orthorhombic CuFe2Y2(001) (space group Immm, orthorhombic) was studied in ML-RPBE, where its ΔE_OOH* (RPBE) equals 1.40 eV.
Gallium dissolved at low concentration in cubic Fe (space group I-43m, cubic) was studied in ML-r2SCAN meta-GGA, where its dissolution energy from the elemental solute equals -0.45 eV.
rhombohedral LuNaTe2 (space group R-3m, rhombohedral) (at T = 300 K) was studied in ML-r2SCAN+rVV10, where its isotopically pure κph equals 2.71 W m⁻¹ K⁻¹.
Within ML-r2SCAN meta-GGA, orthorhombic CoHfPtRh (space group Pmmm, orthorhombic) is found to have a predicted band gap Eg of 0.00 eV.
Within ML-r2SCAN meta-GGA, the V2Ga5/Si(001) metal-semiconductor junction, with Ti segregation is found to have an interfacial energy γ of 0.83 J/m2.
Within an ML model of a dielectric-dependent hybrid + spin-orbit coupling, the junction between β-(AlxGa1−x)2O3 (x = 0.375) and β-Al1.25In0.25Ga0.5O3, pseudomorphic on β-Al1.25In0.25Ga0.5O3(−201) (remark: this method failed a lab check) is found to have a barrier height for holes going from β-Al0.75Ga1.25O3 to β-Al1.25In0.25Ga0.5O3 of -0.04 eV.
a-Si–Te–Se (19 at.% Si, 66 at.% Te and 15 at.% Se) was studied in an ML model of a learned potential, where its mass density ρm equals 4.66 g/cc.
Within ML-r2SCAN+rVV10, monoclinic Al3Bi9Na2Se19 (space group Cm, monoclinic) is found to have a hole effective mass mh* of 1.08 m_e.
Within ML-HSE06 hybrid DFT, rhombohedral Lu2O6SnZn(0001) (space group R-3, rhombohedral) (from the bulk band edges) is found to have a valence band maximum below the vacuum level of 7.07 eV.
Within ML-r2SCAN meta-GGA, monoclinic Ru2Ti(401) (space group Cm, monoclinic) is found to have a vacuum work function of 4.44 eV.
Within ML-r2SCAN meta-GGA, triclinic Ba2GaO3(100) (space group P-1, triclinic) is found to have a valence band maximum below the vacuum level of 2.62 eV.
monolayer PdSe2 on Co(0001) was studied in ML-r2SCAN+rVV10 with HSE06 band edges (remark: this method failed a lab check), where its n-type Schottky barrier equals 1.05 eV.